Estimates, from a fitted model

# ML-estimated mean atomic volume [Å³]
CaYb2CuO5 is 12.22
Zn2SO3F2 is 12.35
Dy7FeI12 is 36.5
orthorhombic RbFeI4 (space group Pnma) is 40.9
Ba7Ta6O19 is 13.77
rhombohedral Mn2EuMoS6 (space group R3) is 20.1
Cs2IrBr6 is 33.5
CsH7C4S6 is 16.49
EuErAgS3 is 22.7
La2Mg3B7 is 13.57
Na2Cu2Mn4O11 is 10.85
Al2BaLa2Te7 is 33.7
Si2Ni5Ga3 is 11.89
H8MoN2O4 is 9.41
RbHS2O6F2 is 14.87
SrRuAsO is 18.10
BaGeAs3P is 26.0
LuCo2O4 is 10.89
LaSrAu7 is 21.0
NaPrAs4O12 is 13.50
SrPAg3O5 is 14.24
SrGaF5 is 13.52
NdSiRh is 20.1
ScKS2O6 is 15.11
FeH6C5N2O6 is 10.68
hexagonal CdGa4P (space group P6_222) is 20.1
RuH3O2NCl3 is 15.51
H6C6SBrNO3 is 11.68
AlSbF6 is 13.77
CuSb12P4S12Br is 27.0
BaCoSF is 18.94
Li2Ho2B2WO10 is 10.92